| crystal | theory | remark | hole barrier from the first layer into the second [eV] |
|---|---|---|---|
| In0.5625Ga0.4375As0.0625Sb0.9375/In0.5625Al0.1875Ga0.25As0.8125Sb0.1875 heterojunction on Hg0.625Mg0.375S(001) | ML-HSE06 + SOC | this method failed a lab check | 0.8 |